Estimated by a model fitted to DFT

| crystal | space group | case | theory | remark | result |
|---|---|---|---|---|---|
| cubic Y2O3 | - | Al on Y's site next to C on O's site | surrogate HSE06 | - | binding energy (positive if they attract) (between neutral defects) 1.39 eV |
| wurtzite GaN | - | arsenic atom occupying a nitrogen site next to phosphorus on the gallium site | ML-HSE06 | - | stabilization energy of the pair in As_N(0) + P_Ga(+2) → As_N–P_Ga(+2) 0.47 eV |
| wurtzite AlN | - | complex of indium substituting for aluminum and a magnesium atom occupying an aluminum site | surrogate HSE06 | shallow levels aren't counted | 0/-1 level relative to the VBM 0.73 eV |
| 2H-MoS2 | - | carbon at a sulfur site paired with a zirconium atom occupying a molybdenum site | surrogate HSE06 | shallow levels aren't counted | position of the -1/-2 level above the VBM 0.57 eV |
| cubic BN | - | nearest-neighbour configuration of substitutional Mn on the B site and one Be atom in an interstitial position | ML-estimated HSE06 | - | stabilization energy of the pair in Mn_B(-1) + Be_i(+2) → Mn_B–Be_i(+1) 3.07 eV |
| 3C-SiC | F-43m | Pt on C's site next to Sn on Si's site | surrogate HSE06 | - | defect-pair binding energy for Pt_C(+2) + Sn_Si(0) → Pt_C–Sn_Si(+2) 0.29 eV |
| HfO2 | Pca21 | Ag replacing a Hf atom next to Y in place of one Hf atom | ML-HSE06 | shallow levels aren't counted | 0/-1 thermodynamic level (from VBM) 0.89 eV |
| hafnon (HfSiO4) | - | complex of Cu on the Si site and W replacing a Si atom | estimated HSE06 | - | neutral-state association energy 5.4 eV |
| ZnS | - | diffusing Ru interstitials in charge state +2, zinc-blende | estimated HSE06 | - | migration enthalpy 1.31 eV |
| tetragonal SrTiO3 | I4/mcm | complex of barium on the strontium site and a beryllium atom at an interstitial site | ML-predicted HSE06 | - | stabilization energy of the pair in Ba_Sr(0) + Be_i(+2) → Ba_Sr–Be_i(+2) -0.18 eV |
| bulk 2H-WSe2 | - | first-neighbour pair formed by the N_i defect and S occupying one Se site | ML-predicted HSE06 | shallow levels aren't counted | transition level for 0/-1 relative to the VBM 0.95 eV |
| bixbyite In2O3 | Ia-3 | complex of a silicon atom occupying an indium site and a carbon atom at an interstitial site | surrogate HSE06 | - | binding energy with the Fermi level at mid-gap 0.4 eV |